Surrogate-model predictions

Within surrogate r2SCAN+rVV10, a hexagonal Mg (0001)/orthorhombic Cu2SnTe3 (121) junction is found to have a work of interfacial separation of 1.07 J/m^2.
an orthorhombic HfSi (210)/tetragonal Ca3BN3 (110) junction was studied in surrogate r2SCAN+rVV10 (remark: this method failed a lab check: work of separation), where its work of interfacial separation equals 1.35 J/m^2.
P-3m1 BaMg2Bi2(10-11) on I-42m Zr3GeO8(101) was studied in surrogate r2SCAN+rVV10, where its work of interfacial separation equals 1.38 J/m^2.
Au (111) bonded to KCl (110) was studied in surrogate r2SCAN+rVV10 (remark: this method failed a lab check: a work of adhesion's change between two substrates), where its work of separation (WoS) equals 0.44 J/m^2.
a TiSi2 (010) (Fddd)/hexagonal CdSe (0001)A junction was studied in surrogate r2SCAN+rVV10 (remark: this method failed a lab check: work of separation), where its work of interfacial separation equals 1.09 J/m^2.
Within surrogate r2SCAN+rVV10, a cubic YPt3 (100)/orthorhombic Mg2SiO4 (101) junction (remark: this method failed a lab check: work of separation) is found to have a work of interfacial separation of 1.98 J/m^2.
Within surrogate r2SCAN+rVV10, a cubic RbF (100)/orthorhombic ZnCl2 (010) junction is found to have a work of interfacial separation of 0.44 J/m^2.
a tetragonal TiAl (101)/cubic LaZn (110) junction was studied in surrogate r2SCAN+rVV10, where its work of interfacial separation equals 2.4 J/m^2.
Within surrogate r2SCAN+rVV10, a tetragonal PaAs2 (001)/orthorhombic Ru5Si3 (100) junction is found to have a work of interfacial separation of 3.06 J/m^2.
Within surrogate r2SCAN+rVV10, a cubic Laves phase MgCu2 (100)/cubic CaS (100) junction (remark: this method failed a lab check: work of separation) is found to have a work of interfacial separation of 0.85 J/m^2.
an orthorhombic CoAsS (010)/Nowotny–Juza LiZnP (110) junction was studied in surrogate r2SCAN+rVV10, where its work of interfacial separation equals 0.82 J/m^2.
a bct In (110)/rhombohedral SrZrN2 (10-14) junction was studied in surrogate r2SCAN+rVV10 (remark: this method failed a lab check: work of separation), where its work of interfacial separation equals 0.88 J/m^2.
AgMg(110) on BN(0001) (layered boron nitride structure) was studied in surrogate r2SCAN+rVV10 (remark: this method failed its lab check), where its work of separation (WoS) equals 0.3 J/m^2.
Ru(0001) on SiC(11−20) (4H structure) was studied in surrogate r2SCAN+rVV10 (remark: this method failed its lab check), where its work of separation (WoS) equals 4.11 J/m^2.
Within surrogate r2SCAN+rVV10, a CsCl-type HoRh (111)/hexagonal MnTe (0001) junction (remark: this method failed a lab check: work of separation) is found to have a work of interfacial separation of 1.94 J/m^2.
Within surrogate r2SCAN+rVV10, a cubic CoSi2 (110)/rhombohedral NdAlO3 (10-14) junction (remark: this method failed a lab check: work of separation) is found to have a work of interfacial separation of 1.59 J/m^2.
Within surrogate r2SCAN+rVV10, P4/mmm FePt(100) on Fm-3m KCl(100) (remark: this method failed a lab check: work of separation) is found to have a work of interfacial separation of 0.52 J/m^2.
Within surrogate r2SCAN+rVV10, a tetragonal AlInAs2 (100) [zincblende (110)]/cubic GeTe (111) junction is found to have a work of interfacial separation of 0.55 J/m^2.
a cubic PbTe (110)/TiO2 (110) (P4_2/mnm) junction was studied in surrogate r2SCAN+rVV10, where its work of interfacial separation equals 0.6 J/m^2.
an orthorhombic Ta5B6 (010)/L12 ScRh3 (110) junction was studied in surrogate r2SCAN+rVV10, where its work of interfacial separation equals 5.68 J/m^2.
a cubic LuMg (110)/monoclinic Cu6Sn5 (001) junction was studied in surrogate r2SCAN+rVV10, where its work of interfacial separation equals 2.62 J/m^2.
a trigonal HfTe2 (0001)/rhombohedral CsICl2 (10-11) junction was studied in surrogate r2SCAN+rVV10 (remark: this method failed a lab check: work of separation), where its work of interfacial separation equals 0.19 J/m^2.
Within surrogate r2SCAN+rVV10, a tetragonal BaTe2 (101)/rhombohedral BaTiF6 (11-20) junction is found to have a work of interfacial separation of 0.48 J/m^2.
a trigonal Ta2C (01-11)/face-centered cubic Pd (110) junction was studied in surrogate r2SCAN+rVV10, where its work of interfacial separation equals 4.42 J/m^2.
Within surrogate r2SCAN+rVV10, a hexagonal Be (10-10)/orthorhombic BiInO3 (110) junction (remark: this method failed a lab check: work of separation) is found to have a work of interfacial separation of 1.94 J/m^2.
P-3m1 SrMg2As2(0001) on Fm-3m SrSe(100) was studied in surrogate r2SCAN+rVV10, where its work of interfacial separation equals 0.57 J/m^2.
Within surrogate r2SCAN+rVV10, a hexagonal Be (0001)/PuBr3-type DyCl3 (021) junction (remark: this method failed a lab check: work of separation) is found to have a work of interfacial separation of 0.32 J/m^2.
a trigonal Ni2In3 (10-10)/cubic TbHg (100) junction was studied in surrogate r2SCAN+rVV10, where its work of interfacial separation equals 2.92 J/m^2.
Within surrogate r2SCAN+rVV10, P213 RhSi(110) on Pnnm InS(010) (remark: this method failed a lab check: work of separation) is found to have a work of interfacial separation of 1.25 J/m^2.
a tetragonal PdHg (111)/body-centered cubic W (110) junction was studied in surrogate r2SCAN+rVV10, where its work of interfacial separation equals 3.48 J/m^2.
a hexagonal Nb2AlC (0001)/rhombohedral Bi2Te3 (0001) junction was studied in surrogate r2SCAN+rVV10 (remark: this method failed a lab check: work of separation), where its work of interfacial separation equals 2.41 J/m^2.
a CrSi2-type NbGe2 (10-10)/rhombohedral BaGeF6 (01-12) junction was studied in surrogate r2SCAN+rVV10 (remark: this method failed a lab check: work of separation), where its work of interfacial separation equals 0.79 J/m^2.